{"compound": "Ba9Sr6W5O30 (barium strontium tungsten oxide)", "space_group": "#14", "system": "H_i", "method": "ML-DD-RSH-CAM", "remark": "further charges may be stable", "(0/-) CTL above the VBM [eV]": 5.19}